| Compound | Method | Remark | Band offset CBM(second layer) − CBM(first layer) [eV] |
|---|---|---|---|
| AlGaSb (56.25% Al)/In0.9375Al0.0625As0.875Sb0.125 heterostructure, (001) orientation, at the in-plane lattice constant of GaSb | ML-HSE06+SOC | this method failed a lab check | -1.26 |
| MgSTe (68.75% Te)/InAs heterostructure, (001) orientation, at the in-plane lattice constant of MgS0.3125Te0.6875 | ML-HSE06+SOC | this method failed a lab check | -1.58 |
| In0.5Ga0.5As0.0625Sb0.9375/AlSb heterostructure, (001) orientation, at the in-plane lattice constant of AlAs0.1875Sb0.8125 | ML-HSE06+SOC | this method failed a lab check | 0.56 |
| GaAsSb (62.5% Sb)/InAlP (68.75% In) heterostructure, (001) orientation, at the in-plane lattice constant of InAs | ML-HSE06+SOC | this method failed a lab check | 0.28 |
| InGaSb (31.25% In)/InAlAs (43.75% In) heterostructure, (001) orientation, at the in-plane lattice constant of Al0.75Ga0.25Sb | ML-HSE06+SOC | this method failed a lab check | -0.12 |
| InP/AlAs heterostructure, (001) orientation, at the in-plane lattice constant of In0.375Al0.625As | ML-HSE06+SOC | this method failed a lab check | 0.31 |
| Al0.125Ga0.875As0.125Sb0.875/GaAs0.1875Sb0.8125 on InP(001) | ML-HSE06+SOC | this method failed a lab check | -0.15 |
| InP/In0.875Al0.125As0.8125P0.1875 heterostructure, (001) orientation, at the in-plane lattice constant of InP | ML-HSE06+SOC | this method failed a lab check | -0.21 |
| In0.1875Ga0.8125As0.3125Sb0.6875/InAlAs (43.75% In) heterostructure, (001) orientation, at the in-plane lattice constant of In0.8125Al0.1875As | ML-HSE06+SOC | this method failed a lab check | 0.13 |
| In0.6875Al0.3125As0.875P0.125/In0.0625Al0.0625Ga0.875Sb heterostructure, (001) orientation, at the in-plane lattice constant of GaSb | ML-HSE06+SOC | this method failed a lab check | 0.48 |
| HgZnSe (18.75% Hg)/ZnMgSe (93.75% Zn) heterostructure, (001) orientation, at the in-plane lattice constant of Si0.75Ge0.25 | ML-HSE06+SOC | this method failed a lab check | 0.46 |
| In0.25Ga0.75As0.3125P0.6875/Al0.125Ga0.875P on AlAs0.8125P0.1875(110) | ML-HSE06+SOC | this method failed a lab check | -0.04 |
| In0.375Al0.625As0.625P0.375/InP on AlAs(110) | ML-HSE06+SOC | this method failed a lab check | -0.27 |
| InP/In0.25Ga0.75Sb on InP(110) | ML-HSE06+SOC | this method failed a lab check | 0.27 |
| AlInN (50% Al)/AlGaN (43.75% Al) heterostructure, (10−10) orientation, at the in-plane lattice constant of AlN | ML-HSE06+SOC | this method failed a lab check | 1.14 |
| AlSb/InAs0.8125P0.1875 on In0.375Ga0.625As(110) | ML-HSE06+SOC | this method failed a lab check | -0.55 |